Machine-learning estimates, not calculations

1. Cr(110) deposited on ThO$_{2}$(111): ML-predicted r²SCAN+rVV10 (remark: this method failed a lab check: a work of adhesion's change between two substrates) work of separation 1.75 J/m²
2. cubic Ge(100) covered by monoclinic Sr$_{2}$Ru$_{3}$O$_{10}$(10-1): ML-predicted r²SCAN+rVV10 (remark: this method failed a lab check: work of separation) work of separation 2.32 J/m²